Estimated by a model fitted to DFT

At the ML-estimated r²SCAN+rVV10 level, tantalum nitride (10-11) [P-6m2]/cadmium selenide (0001)A [P6$_{3}$mc] (remark: this method failed a lab check: work of separation) shows a work of separation (WoS) of 2.7 J m⁻².
According to ML-estimated r²SCAN+rVV10, P63/mcm Zr5Al3C(0001) on I4/mmm Pa(110) has a work of separation (WoS) of 3.7 J m⁻².
According to ML-estimated r²SCAN+rVV10, TbMg(110) [Pm-3m]/TiW(100) [Fd-3m] [bcc (100)] has a work of separation (WoS) of 2.6 J m⁻².
According to ML-estimated r²SCAN+rVV10, PdCoO$_{2}$(01-12) [R-3m]/ZrCoBi(110) [F-43m] (remark: this method failed a lab check: work of separation) has a work of separation (WoS) of 2.8 J m⁻².
According to ML-estimated r²SCAN+rVV10, Nb$_{5}$N$_{6}$(0001) [P6$_{3}$/mcm]/tantalum disulfide (0001) [P6$_{3}$/mmc] has a work of separation (WoS) of 2.4 J m⁻².
According to ML-estimated r²SCAN+rVV10, Bi$_{4}$Se$_{3}$(0001) [R-3m]/praseodymium hexaboride (111) [Pm-3m] has a work of separation (WoS) of 0.5 J m⁻².
At the ML-estimated r²SCAN+rVV10 level, tantalum phosphide (103) [I4$_{1}$md]/dysprosium(10-10) [P6$_{3}$/mmc] shows a work of separation (WoS) of 3.1 J m⁻².
At the ML-estimated r²SCAN+rVV10 level, the iron(110)/tungsten carbide-type molybdenum monocarbide (10−10) interface (remark: this method has passed no lab check, and failed one on pairs that react) shows an interfacial cleavage energy of 5.6 J m⁻².
According to ML-estimated r²SCAN+rVV10, I41/a BaMoO4(001) on P4/nmm ThOSe(001) has a work of separation (WoS) of 0.9 J m⁻².
At the ML-estimated r²SCAN+rVV10 level, Pm-3m YbHg(100) on P6322 BaAl2O4(0001) (remark: this method failed a lab check: work of separation) shows a work of separation (WoS) of 1.7 J m⁻².
At the ML-estimated r²SCAN+rVV10 level, indium(101) [I4/mmm]/Ta$_{4}$N$_{5}$(100) [I4/m] shows a work of separation (WoS) of 1.7 J m⁻².
According to ML-estimated r²SCAN+rVV10, Ti$_{6}$O(0001) [P-31c]/thulium oxysulfide (0001) [P-3m1] (remark: this method failed a lab check: work of separation) has a work of separation (WoS) of 2.9 J m⁻².
According to ML-estimated r²SCAN+rVV10, V$_{3}$Sb(100) [Pm-3n]/aluminum fluoride (10-14) [R-3c] (remark: this method failed a lab check: work of separation) has a work of separation (WoS) of 0.8 J m⁻².
According to ML-estimated r²SCAN+rVV10, Fm-3m HfC(100) on Fm-3m Pt(111) has a work of separation (WoS) of 3.7 J m⁻².
According to ML-estimated r²SCAN+rVV10, P63/mmc Ti2AlC(0001) on Pnma Ru4Si3(001) has a work of separation (WoS) of 4.9 J m⁻².
At the ML-estimated r²SCAN+rVV10 level, osmium monosilicide (100) [P2$_{1}$3]/tin dioxide (100) [P4$_{2}$/mnm] shows a work of separation (WoS) of 2.2 J m⁻².
According to ML-estimated r²SCAN+rVV10, the copper(001)/rock salt-type zirconium nitride (110) interface (remark: this method has passed no lab check, and failed one on pairs that react) has an interfacial cleavage energy of 2.8 J m⁻².
According to ML-estimated r²SCAN+rVV10, Ti(0001) on BaO(001) (rock salt structure) (remark: this method failed a lab check: a work of adhesion's change between two substrates) has an interfacial cleavage energy of 1.6 J m⁻².
According to ML-estimated r²SCAN+rVV10, Hf$_{5}$Te$_{4}$(100) [I4/m]/copper(I) iodide (110) [F-43m] (remark: this method failed a lab check: work of separation) has a work of separation (WoS) of 0.5 J m⁻².
According to ML-estimated r²SCAN+rVV10, trititanium aluminide (0001) [P6$_{3}$/mmc]/beryllium(0001) [P6$_{3}$/mmc] has a work of separation (WoS) of 3.8 J m⁻².
According to ML-estimated r²SCAN+rVV10, titanium nitride (100) [Fm-3m]/calcium hexafluoroplatinate (11-20) [R-3] (remark: this method failed a lab check: work of separation) has a work of separation (WoS) of 2.6 J m⁻².
At the ML-estimated r²SCAN+rVV10 level, R-3c Ni3C(10-14) on P4/mmm K2PtCl4(001) (remark: this method failed a lab check: work of separation) shows a work of separation (WoS) of 0.6 J m⁻².
At the ML-estimated r²SCAN+rVV10 level, R-3c TeO3(0001) on R-3c AlF3(0001) shows a work of separation (WoS) of 1.6 J m⁻².
According to ML-estimated r²SCAN+rVV10, vanadium(110) [Im-3m]/Mg$_{3}$Nb$_{6}$O$_{11}$(10-10) [P-3m1] (remark: this method failed a lab check: work of separation) has a work of separation (WoS) of 3.1 J m⁻².
At the ML-estimated r²SCAN+rVV10 level, yttrium sesquicarbide (100) [I-43d]/Ba$_{2}$OTe(001) [P4/nmm] (remark: this method failed a lab check: work of separation) shows a work of separation (WoS) of 0.6 J m⁻².
At the ML-estimated r²SCAN+rVV10 level, Pm-3m YbHg(110) on R-3m Ba2PCl(01-12) (remark: this method failed a lab check: work of separation) shows a work of separation (WoS) of 0.9 J m⁻².
At the ML-estimated r²SCAN+rVV10 level, ScRh$_{3}$(100) [Pm-3m]/zirconia(110) [Fm-3m] (remark: this method failed a lab check: work of separation) shows a work of separation (WoS) of 1.8 J m⁻².
According to ML-estimated r²SCAN+rVV10, I-4 Zr3Te(110) on Pm-3m ScPd3(100) has a work of separation (WoS) of 4.3 J m⁻².
At the ML-estimated r²SCAN+rVV10 level, thulium oxyiodide (001) [P4/nmm]/hafnium silicate (101) [I4$_{1}$/amd] shows a work of separation (WoS) of 0.4 J m⁻².
According to ML-estimated r²SCAN+rVV10, NdPt$_{2}$(100) [Fd-3m]/strontium orthotitanate (001) [I4/mmm] (remark: this method failed a lab check: work of separation) has a work of separation (WoS) of 1.7 J m⁻².
At the ML-estimated r²SCAN+rVV10 level, tantalum diboride (10-12) [P6/mmm]/Cu$_{3}$Au(110) [Pm-3m] shows a work of separation (WoS) of 3.7 J m⁻².
At the ML-estimated r²SCAN+rVV10 level, SrMg(111) [Pm-3m]/diniobium carbide (100) [Pnma] shows a work of separation (WoS) of 2.9 J m⁻².